{"formula": "Ba(110) on NaCl(110) (rock salt structure)", "xc": "ML-r2SCAN+rVV10", "remark": "this method failed a lab check", "work of separation [J/m²]": 0.44}
{"formula": "CuAu (101)/LiTaO3 (10−10)", "xc": "ML-r2SCAN+rVV10", "remark": "this method failed a lab check", "work of separation [J/m²]": 0.80}
{"formula": "Ni (111)/NaF (001)", "xc": "ML-r2SCAN+rVV10", "remark": "this method failed a lab check", "work of separation [J/m²]": 0.42}
{"formula": "Ni(111) on Si-ended Ti3SiC2(0001) (312 MAX structure)", "xc": "ML-r2SCAN+rVV10", "remark": "this method failed a lab check", "work of separation [J/m²]": 4.45}
{"formula": "Ir(111) on TaB(111) (CrB structure)", "xc": "ML-r2SCAN+rVV10", "remark": "this method failed a lab check", "work of separation [J/m²]": 5.37}
{"formula": "Rh (111)/V2C (110)", "xc": "ML-r2SCAN+rVV10", "remark": "this method failed a lab check", "work of separation [J/m²]": 4.99}
{"formula": "Pd (001)/tungsten carbide-structured TaN (10−10)", "xc": "ML-r2SCAN+rVV10", "remark": "this method failed a lab check", "work of separation [J/m²]": 2.65}
{"formula": "Ni (111)/LaScO3 (001)", "xc": "ML-r2SCAN+rVV10", "remark": "this method failed a lab check", "work of separation [J/m²]": 1.61}
{"formula": "Ir (111)/ZrSi (210)", "xc": "ML-r2SCAN+rVV10", "remark": "this method failed a lab check", "work of separation [J/m²]": 4.50}
{"formula": "Li (110)/LaAlO3 (10−14)", "xc": "ML-r2SCAN+rVV10", "remark": "this method failed a lab check", "work of separation [J/m²]": 1.24}
{"formula": "Tl (0001)/Ta3N5 (011)", "xc": "ML-r2SCAN+rVV10", "remark": "this method failed a lab check", "work of separation [J/m²]": 0.68}
{"formula": "RuAl (110)/quartz-structured GeO2 (0001)", "xc": "ML-r2SCAN+rVV10", "remark": "this method failed a lab check", "work of separation [J/m²]": 0.59}
{"formula": "Al3Sc (111)/ZrN (001)", "xc": "ML-r2SCAN+rVV10", "remark": "this method failed a lab check", "work of separation [J/m²]": 1.91}
{"formula": "Nb(110) on TiSi2(111) (C49 structure)", "xc": "ML-r2SCAN+rVV10", "remark": "this method failed a lab check", "work of separation [J/m²]": 3.99}
{"formula": "Au (001)/Zr-terminated Zr2SnC (0001)", "xc": "ML-r2SCAN+rVV10", "remark": "this method failed a lab check", "work of separation [J/m²]": 4.33}
{"formula": "Pt (111)/MoO2 (−101)", "xc": "ML-r2SCAN+rVV10", "remark": "this method failed a lab check", "work of separation [J/m²]": 1.29}
{"formula": "Ni (111)/TaB (101)", "xc": "ML-r2SCAN+rVV10", "remark": "this method failed a lab check", "work of separation [J/m²]": 4.55}
{"formula": "Pb (001)/IrSi (011)", "xc": "ML-r2SCAN+rVV10", "remark": "this method failed a lab check", "work of separation [J/m²]": 1.49}
{"formula": "CuPd(110) on Sb2O3(100) (valentinite structure)", "xc": "ML-r2SCAN+rVV10", "remark": "this method failed a lab check", "work of separation [J/m²]": 0.80}
{"formula": "Al3Sc(111) on TaN(001) (rock salt structure)", "xc": "ML-r2SCAN+rVV10", "remark": "this method failed a lab check", "work of separation [J/m²]": 2.18}
{"formula": "Ta (110)/MgF2 (100)", "xc": "ML-r2SCAN+rVV10", "remark": "this method failed a lab check", "work of separation [J/m²]": 0.68}
{"formula": "CuZn (110)/Ni2B (112)", "xc": "ML-r2SCAN+rVV10", "remark": "this method failed a lab check", "work of separation [J/m²]": 3.47}
{"formula": "Ni (001)/TiSi-terminated Ti5Si3 (10−11)", "xc": "ML-r2SCAN+rVV10", "remark": "this method failed a lab check", "work of separation [J/m²]": 4.41}
{"formula": "Sb(0001) on MoSi-ended Mo3Si(001) (A15 structure)", "xc": "ML-r2SCAN+rVV10", "remark": "this method failed a lab check", "work of separation [J/m²]": 1.75}